Q: What does ML-r2SCAN+rVV10 give for Mo2RuSe2S4 in P-6m2, #187?
A: The electron effective mass is 0.85 electron masses.

Q: What does ML-r2SCAN meta-GGA give for TaLaTe4 in Cmc21, #36?
A: The electron effective mass is 0.62 electron masses.

Q: What does ML-r2SCAN+rVV10 give for SnSr3Rb12Cl20 in P21, #4?
A: The electron effective mass is 3.6 electron masses.

Task: estimate the ML-r2SCAN meta-GGA result for Rh2(SeO4)3 in R-3.
Answer: electron effective mass 3.4 electron masses

Task: estimate the ML-r2SCAN meta-GGA result for In2ZnPbO5 in Cmc21.
Answer: electron effective mass 0.53 electron masses

Q: What does ML-r2SCAN+rVV10 give for Bi2Cl3 in C2/m, #12?
A: The electron effective mass is 0.59 electron masses.

Q: What does ML-r2SCAN meta-GGA give for TiAuGa in R3m?
A: The electron effective mass is 1.17 electron masses.

Task: estimate the ML-r2SCAN+rVV10 result for HgPb4S5 in Immm.
Answer: electron effective mass 0.253 electron masses

Q: What does ML-r2SCAN+rVV10 give for Sn5Cu4In4S16 in C2/c, #15?
A: The electron effective mass is 0.50 electron masses.

Task: estimate the ML-r2SCAN meta-GGA result for AlScF6 in P312, #149.
Answer: electron effective mass 16.5 electron masses

Q: What does ML-r2SCAN meta-GGA give for Ba3SbRhO6 in R-3c, #167?
A: The electron effective mass is 2.04 electron masses.

Q: What does ML-r2SCAN+rVV10 give for SnGe2S3 in P21/m?
A: The electron effective mass is 0.36 electron masses.

Task: estimate the ML-r2SCAN+rVV10 result for spinel MgY2Te4.
Answer: electron effective mass 0.34 electron masses

Task: estimate the ML-r2SCAN+U result for Ni6OF11 in Amm2, #38.
Answer: electron effective mass 11.2 electron masses

Task: estimate the ML-r2SCAN+rVV10 result for Sr2SeS in P4/nmm, #129.
Answer: electron effective mass 0.42 electron masses

Q: What does ML-r2SCAN meta-GGA give for Ga10In7K3As18 in I4/m, #87?
A: The electron effective mass is 0.080 electron masses.

Q: What does ML-r2SCAN+U give for NiGd2O4 in P42/ncm, #138?
A: The electron effective mass is 0.96 electron masses.

Task: estimate the ML-r2SCAN meta-GGA result for AlSbO3 in R3m, #160.
Answer: electron effective mass 0.48 electron masses

Q: What does ML-r2SCAN+rVV10 give for LiAlOSe in Cc?
A: The electron effective mass is 0.35 electron masses.

Task: estimate the ML-r2SCAN meta-GGA result for KNaBa2(BO3)2 in C2/m.
Answer: electron effective mass 0.62 electron masses

Task: estimate the ML-r2SCAN+rVV10 result for RhSc3S6 in R3, #146.
Answer: electron effective mass 1.21 electron masses

Task: estimate the ML-r2SCAN meta-GGA result for Pa2ThSrO8 in I-4m2, #119.
Answer: electron effective mass 6.6 electron masses

Task: estimate the ML-r2SCAN+U+rVV10 result for CdLi2I4 in I-42m, #121.
Answer: electron effective mass 0.44 electron masses

Task: estimate the ML-r2SCAN+rVV10 result for SrCl6F2 in P-1, #2.
Answer: electron effective mass 1.14 electron masses